ML-r2SCAN+rVV10 gives BiCa$_8$C$_4$ (space group #12) a modulus of rigidity of 16.5 GPa.
ML-r2SCAN predicts that Bi$_5$Ir$_6$Ge (space group #65) has a modulus of rigidity of 39.6 GPa.